# ML estimates for possibly hypothetical materials (not first-principles results)

Calculations on Pt5Zn2Al (space group Pbam) with ML-DFT (r2SCAN) yield a cohesive energy with SOC of 4.68 eV atom⁻¹.

Calculations on rhombohedral TlSO3Br (space group #166) with ML-DFT (r2SCAN) yield a CB1–CB2 separation of 0.18 eV.

With ML-DFT (r2SCAN), we obtain for HfTi3C2Se2 (space group P3m1) a DOS at the Fermi level (SOC included) of 0.207 per eV per atom.

Calculations on orthorhombic ScAgS2 (space group #31) (at T = 300 K) with ML-r2SCAN+rVV10 yield a four-phonon scattering as a percentage of all scattering of heat-carrying phonons of 23.4.